Machine-learning estimates, not calculations

Rb2S3(100) on top of ZnTe(110) | ML-r²SCAN+rVV10 | work of separation: 0.57 J/m²
Hf3Al3C5(0001) on top of RuAl(100) | ML-r²SCAN+rVV10 | work of separation: 5.09 J/m²
P-3m1 PtSe2(0001) on Fm-3m K2Te(111) | ML-r²SCAN+rVV10 (remark: this method failed a lab check: work of separation) | work of separation: 0.27 J/m²
YAg(110) on top of TaSe3(001) | ML-r²SCAN+rVV10 | work of separation: 2.13 J/m²
Ni(001) on top of MgWO4(−111) | ML-r²SCAN+rVV10 (remark: this method failed a lab check: a work of adhesion's change between two substrates) | work of separation: 1.34 J/m²
bcc W(111) on top of PtIn2(111) | ML-r²SCAN+rVV10 | work of separation: 3.94 J/m²
hexagonal Co(10-10) on top of hexagonal MoTe2(0001) | ML-r²SCAN+rVV10 (remark: this method failed a lab check: work of separation) | work of separation: 1.08 J/m²
Na(100) on top of Os(0001) | ML-r²SCAN+rVV10 | work of separation: 1.7 J/m²
Pm-3m CoAl(110) on Fm-3m SnF3(110) | ML-r²SCAN+rVV10 (remark: this method failed a lab check: work of separation) | work of separation: 1.82 J/m²
CuPd(110) on top of LaInO3(001) | ML-r²SCAN+rVV10 (remark: this method failed a lab check: a work of adhesion's change between two substrates) | work of separation: 1.58 J/m²
Y5Ge3(10-10) on top of cubic SrZrO3(100) | ML-r²SCAN+rVV10 (remark: this method failed a lab check: work of separation) | work of separation: 1.84 J/m²
Fm-3m HoS(100) on Pm-3m HfIr3(100) | ML-r²SCAN+rVV10 | work of separation: 3.22 J/m²
P63/mmc Zr(10-10) on P-62m Pt2Ge(10-10) | ML-r²SCAN+rVV10 | work of separation: 4.86 J/m²
ScAl3(110) on top of NbAs(103) | ML-r²SCAN+rVV10 | work of separation: 2.16 J/m²
TaB(010) on top of Pb2OClF(111) | ML-r²SCAN+rVV10 (remark: this method failed a lab check: work of separation) | work of separation: 2.31 J/m²
Y(0001) on MgTiO3(0001) (ilmenite structure) | ML-r²SCAN+rVV10 (remark: this method failed a lab check: a work of adhesion's change between two substrates) | work of separation: 2.31 J/m²